formula  symmetry  case  theory  remark  E_form (EF at midgap) [eV]
LiTb2CrW2O11  C2/c  Sc on O's site, in the growth that favours it most  ML-r2SCAN with HSE06 band edges  further charges may be stable  3.60
Cd7ZnTe8  F-43m, no. 216  Br replacing Te (BrTe), under the most favorable growth conditions for the defect  ML-r2SCAN+rVV10 with HSE06 band edges  further charges may be stable  0.20
Li2TaNbO6  R3, no. 146  N replacing O (NO), under the most favorable growth conditions for the defect  ML-r2SCAN with HSE06 band edges  further charges may be stable  2.21
Ra4Sc2O7  P21/c  N on O's site, in the growth that favours it most  ML-r2SCAN with HSE06 band edges  further charges may be stable  1.52